Machine-learning estimates, not calculations

Within estimated HSE06, I on Si's site next to W on C's site in 4H-SiC (P63mc) (remark: shallow levels aren't counted) is found to have a (0/+) donor level above the valence band of 1.9 eV.

A pair made of a N-site vacancy and a La dopant on an Al site in aluminum nitride was studied in ML-estimated HSE06 (remark: shallow levels aren't counted), where its (2+/3+) triple donor level above the valence band equals 1.16 eV.

Within ML-HSE06, a pair made of a W dopant on a Ga site and a Fe dopant on a Ga site in gallium arsenide (remark: shallow levels aren't counted) is found to have a (-/0) acceptor level above the valence band of 1.24 eV.

A pair made of an Y dopant on a Mg site and a Be dopant on a Mg site in magnesium oxide was studied in estimated HSE06 (remark: shallow levels aren't counted), where its (+/2+) double donor level above the valence band equals 0.05 eV.

A pair made of an In dopant on a Zn site and a Ge dopant on a Zn site in zinc oxide was studied in estimated HSE06 (remark: shallow levels aren't counted), where its (+/2+) double donor level above the valence band equals 1.98 eV.

Within ML-HSE06, a pair made of interstitial N and interstitial K in aluminum arsenide (remark: shallow levels aren't counted) is found to have a (0/+) donor level above the valence band of 0.41 eV.

Within ML-estimated HSE06, interstitial Be next to interstitial Ni in rutile GeO2 (P42/mnm) (remark: shallow levels aren't counted) is found to have a (2+/3+) triple donor level above the valence band of 2.06 eV.

A pair made of a Zr-site vacancy and a La dopant on a Hf site in monoclinic HZO (Pc) (alloy in an ordered configuration) was studied in ML-estimated HSE06 (remark: shallow levels aren't counted), where its (2-/-) double acceptor level above the valence band equals 1.87 eV.

A pair made of a Ca dopant on a Si site and an Ag dopant on a Si site in orthorhombic disilicon dinitride oxide (Cmc2₁) was studied in ML-estimated HSE06 (remark: shallow levels aren't counted), where its (4-/3-) transition level above the valence band equals 3.46 eV.

A pair made of an Y dopant on a Ga site and a Ti dopant on a Ga site in gallium phosphide was studied in ML-estimated HSE06 (remark: shallow levels aren't counted), where its (0/+) donor level above the valence band equals 1.04 eV.

Within ML-predicted HSE06, a pair made of interstitial O and a Mg dopant on a Ge site in zinc-blende SiGe (F-43m) (alloy in an ordered configuration) (remark: shallow levels aren't counted) is found to have a (2-/0) transition level above the valence band of 0.72 eV.

A pair made of interstitial Cr and an In dopant on a Ga site in β-gallium oxide (C2/m) was studied in estimated HSE06 (remark: shallow levels aren't counted), where its (0/+) donor level above the valence band equals 3.75 eV.

Within ML-HSE06, interstitial Cr next to interstitial Mn in diamond cubic Si (Fd-3m) (remark: shallow levels aren't counted) is found to have a (+/2+) double donor level above the valence band of 0.37 eV.

C on Ga's site next to Ta on Ga's site in wurtzite GaN (P63mc) was studied in estimated HSE06 (remark: shallow levels aren't counted), where its (2+/3+) triple donor level above the valence band equals 2.15 eV.

Within estimated HSE06, a pair made of interstitial O and an Al dopant on a Hf site in monoclinic hafnium oxide (P2₁/c) (remark: shallow levels aren't counted) is found to have a (3-/-) transition level above the valence band of 2.78 eV.

Within ML-estimated HSE06, a pair made of interstitial N and substitutional S in cubic carbon (Fd-3m) (remark: shallow levels aren't counted) is found to have a (-/0) acceptor level above the valence band of 4.62 eV.

A pair made of interstitial F and a Si dopant on an O site in α-tin monoxide (P4/nmm) was studied in estimated HSE06 (remark: shallow levels aren't counted), where its (-/+) transition level above the valence band equals 0.52 eV.

A pair made of interstitial Na and a W dopant on a Zr site in monoclinic zirconia was studied in ML-HSE06 (remark: shallow levels aren't counted), where its (-/0) acceptor level above the valence band equals 4.99 eV.

A pair made of a W dopant on a Be site and a Ge dopant on a Be site in wurtzite beryllium oxide (P6₃mc) was studied in ML-estimated HSE06 (remark: shallow levels aren't counted), where its (2+/3+) triple donor level above the valence band equals 3.64 eV.

Within surrogate HSE06, Na on Si's site next to Na on Si's site in β-Si3N4 (P63/m) (remark: shallow levels aren't counted) is found to have a (0/+) donor level above the valence band of 0.39 eV.

Within ML-predicted HSE06, a pair made of a Zn-site vacancy and an Ag dopant on a Zn site in zinc telluride (remark: shallow levels aren't counted) is found to have a (2-/-) double acceptor level above the valence band of 0.57 eV.

A pair made of a P dopant on an O site and a F dopant on an O site in A-lanthanum oxide was studied in ML-HSE06 (remark: shallow levels aren't counted), where its (0/2+) transition level above the valence band equals 2.57 eV.

Within estimated HSE06, Ti on B's site next to interstitial C in h-BN (P63/mmc) (remark: shallow levels aren't counted) is found to have a (+/2+) double donor level above the valence band of 0.51 eV.

Within ML-HSE06, N on O's site next to Sc on Al's site in theta-Al2O3 (C2/m) (remark: shallow levels aren't counted) is found to have a (-/0) acceptor level above the valence band of 2.63 eV.

Li on W's site next to Ti on W's site in 2H-WSe2 (P63/mmc) was studied in surrogate HSE06 (remark: shallow levels aren't counted), where its (3-/2-) triple acceptor level above the valence band equals 1.23 eV.

C on O's site next to a vacancy of Si in alpha-quartz SiO2 (P3221) was studied in ML-HSE06 (remark: shallow levels aren't counted), where its (-/0) acceptor level above the valence band equals 4.58 eV.

A pair made of a Sb dopant on a Si site and a Ge dopant on a Zr site in zircon-type ZrSiO₄ was studied in ML-HSE06 (remark: shallow levels aren't counted), where its (2-/-) double acceptor level above the valence band equals 5.6 eV.

A pair made of a S dopant on an O site and a Cl dopant on an O site in bixbyite indium oxide was studied in ML-estimated HSE06 (remark: shallow levels aren't counted), where its (3+/5+) transition level above the valence band equals 0.56 eV.

Within ML-HSE06, a pair made of substitutional Zn and substitutional Zn in germanium (remark: shallow levels aren't counted) is found to have a (3-/2-) triple acceptor level above the valence band of 0.49 eV.

Within estimated HSE06, a pair made of a Sr dopant on a Ce site and a Hf dopant on a Ce site in ceria (CeO₂) (remark: shallow levels aren't counted) is found to have a (2-/-) double acceptor level above the valence band of 1.07 eV.

A pair made of a Ti-site vacancy and an In dopant on a Ti site in rutile titanium dioxide (P4₂/mnm) was studied in ML-predicted HSE06 (remark: shallow levels aren't counted), where its (-/0) acceptor level above the valence band equals 0.57 eV.